Estimates for ideal, clean interfaces

formula & functional & remark & result \\
\hline
Ir(111)/Ag(110) junction & ML-predicted r²SCAN+rVV10 & - & work per unit area to separate the interface into two free surfaces 2.92 J/m² \\
Im-3m V(110) on P-3m1 Mg3Nb6O11(10-10) & ML-predicted r²SCAN+rVV10 & this method failed a lab check: work of separation & work per unit area to separate the interface into two free surfaces 3.06 J/m² \\
Ama2 Sr2GeSe4(010) on R32 Ga7Te10(01-12) & ML-predicted r²SCAN+rVV10 & - & work per unit area to separate the interface into two free surfaces 0.59 J/m² \\
LiTl(110)/trigonal SiO$_2$(01$\bar{1}$1) junction & ML-predicted r²SCAN+rVV10 & this method failed a lab check: work of separation & work per unit area to separate the interface into two free surfaces 1.64 J/m² \\
Ccce AuSn4(010) on P42/mnm V8N(100) & ML-predicted r²SCAN+rVV10 & - & work per unit area to separate the interface into two free surfaces 3.16 J/m² \\
ZrSi(010)/SrAgP(10$\bar{1}$0) junction & ML-predicted r²SCAN+rVV10 & this method failed a lab check: work of separation & work per unit area to separate the interface into two free surfaces 0.94 J/m² \\
SrZn$_2$As$_2$(0001)/ZnTe(111)A junction & ML-predicted r²SCAN+rVV10 & - & work per unit area to separate the interface into two free surfaces 0.75 J/m² \\
Mo$_3$Ge(100)/Nb$_{21}$S$_8$(100) junction & ML-predicted r²SCAN+rVV10 & - & work per unit area to separate the interface into two free surfaces 3.78 J/m² \\
LaCuO$_3$(01$\bar{1}$2)/ZnAl$_2$Se$_4$(001) junction & ML-predicted r²SCAN+rVV10 & this method failed a lab check: work of separation & work per unit area to separate the interface into two free surfaces 1.98 J/m² \\
InPO$_4$(010)/TiO$_2$(101) [I4$_1$/amd] junction & ML-predicted r²SCAN+rVV10 & - & work per unit area to separate the interface into two free surfaces 0.72 J/m² \\
V$_3$Sb(100)/ThGe(100) junction & ML-predicted r²SCAN+rVV10 & - & work per unit area to separate the interface into two free surfaces 2.35 J/m² \\
Nb$_5$Si$_3$(100)/Bi$_4$Ge$_3$O$_{12}$(100) junction & ML-predicted r²SCAN+rVV10 & this method failed a lab check: work of separation & work per unit area to separate the interface into two free surfaces 2.44 J/m² \\
Pm-3m CsBr(110) on Pnnm In4Se3(010) & ML-predicted r²SCAN+rVV10 & - & work per unit area to separate the interface into two free surfaces 0.21 J/m² \\
SrPd$_5$(0001)/Ti$_3$O(0001) junction & ML-predicted r²SCAN+rVV10 & - & work per unit area to separate the interface into two free surfaces 5.83 J/m² \\
I-42d CuGaTe2(110) on Pbam PbZrO3(100) & ML-predicted r²SCAN+rVV10 & - & work per unit area to separate the interface into two free surfaces 0.62 J/m² \\
Pmmn RuB2(100) on Pnnm Bi2O2S(021) & ML-predicted r²SCAN+rVV10 & this method failed a lab check: work of separation & work per unit area to separate the interface into two free surfaces 1.54 J/m² \\
TiSi(001)/HoMg(100) junction & ML-predicted r²SCAN+rVV10 & - & work per unit area to separate the interface into two free surfaces 2.67 J/m² \\
Mo(111)/Sc$_5$Si$_3$(0001) junction & ML-predicted r²SCAN+rVV10 & - & work per unit area to separate the interface into two free surfaces 4.24 J/m² \\
NiB(110)/4H SiC(10$\bar{1}$0) junction & ML-predicted r²SCAN+rVV10 & this method failed a lab check: work of separation & work per unit area to separate the interface into two free surfaces 2.98 J/m² \\
Fd-3m TiW(100) [bcc (100)] on R-3m Ti8C5(0001) & ML-predicted r²SCAN+rVV10 & - & work per unit area to separate the interface into two free surfaces 4.79 J/m² \\
Re(0001) on Sc2O3(110) (bixbyite structure) & ML-predicted r²SCAN+rVV10 & this method failed a lab check: a work of adhesion's change between two substrates & reversible work per unit area to separate the interface into two free surfaces 1.52 J/m² \\
BiF$_3$(010)/BeO(10$\bar{1}$0) junction & ML-predicted r²SCAN+rVV10 & - & work per unit area to separate the interface into two free surfaces 0.77 J/m² \\
TaB$_2$(10$\bar{1}$1)/CoGa$_3$(111) junction & ML-predicted r²SCAN+rVV10 & - & work per unit area to separate the interface into two free surfaces 2.24 J/m² \\
I41/amd Sn(110) on I4/mmm La2O2Te(101) & ML-predicted r²SCAN+rVV10 & this method failed a lab check: work of separation & work per unit area to separate the interface into two free surfaces 0.55 J/m² \\